Estimates, from a fitted model

For each compound: ML-estimated Debye temperature [K]; ML-estimated thermal conductivity [W/mK]; ML-estimated volume per atom [Å³/atom]; ML-estimated fusion temperature [kelvins]; ML-estimated bulk modulus [GPa]
Ca2Si5Ru3: 410, 13.0, 16.84, 1711, 120
CeNi2P0.94Si1.06: 380, 8.5, 15.39, 1675, 130
Fm-3m Fe0.05Cu0.95: 340, 135, 11.85, 1190, 140
CaCuBN: 500, 11.0, 13.01, 1518, 110
La0.96Tb0.04InPd: 200, 9.2, 23.8, 1466, 75
TmNi0.12Au2.88Al7: 330, 22.4, 17.42, 1360, 110
MnTeSb: 200, 2.49, 26.0, 1072, 33
Co2.4Ni0.6V2O8: 490, 2.94, 11.17, 1443, 120